Estimates for ideal, clean interfaces

Formula	Theory	Remark	Work of separation [J/m²]
film of cubic MgAu(110) on cubic Co(111)	ML-predicted r2SCAN+rVV10	-	2.71
film of cubic Nb(110) on cubic Na2O(110)	ML-predicted r2SCAN+rVV10	this method failed a lab check: work of separation	1.77
film of cubic TiC(100) on hexagonal NbAu2(10-11)	ML-predicted r2SCAN+rVV10	-	2.3
film of tetragonal ZrSiSe(001) on cubic NaF(100)	ML-predicted r2SCAN+rVV10	this method failed a lab check: work of separation	0.28
film of orthorhombic CrB4(101) on monoclinic ZnAs2(100)	ML-predicted r2SCAN+rVV10	this method failed a lab check: work of separation	1.38
film of cubic Ag(110) on hexagonal AgCoO2(10-10)	ML-predicted r2SCAN+rVV10	this method failed a lab check: work of separation	1.21
film of hexagonal Hf(0001) on cubic AlSb(111)A	ML-predicted r2SCAN+rVV10	this method failed a lab check: work of separation	2.52
film of cubic NbO(110) on cubic PdAs2(110)	ML-predicted r2SCAN+rVV10	-	2.86
Fm-3m HfO2(111) on Pmn21 Cu2ZnSiS4(010)	ML-predicted r2SCAN+rVV10	-	0.73
film of hexagonal SrIn2P2(0001) on rhombohedral Al4C3(0001)	ML-predicted r2SCAN+rVV10	-	0.78
film of orthorhombic NiGe(001) on tetragonal MoO2(100)	ML-predicted r2SCAN+rVV10	-	1.31
film of hexagonal Tc(10-11) on tetragonal RuO2(110)	ML-predicted r2SCAN+rVV10	-	3.57
Fm-3m Al(100) on P63/mmc Co(10-10)	ML-predicted r2SCAN+rVV10	-	3.63
film of tetragonal CoGa3(001) on cubic LaTe(100)	ML-predicted r2SCAN+rVV10	-	1.79
film of cubic NiMnSb(110) on cubic CaS(100)	ML-predicted r2SCAN+rVV10	this method failed a lab check: work of separation	0.8
film of trigonal ZrTe2(0001) on cubic Ta(110)	ML-predicted r2SCAN+rVV10	-	1.71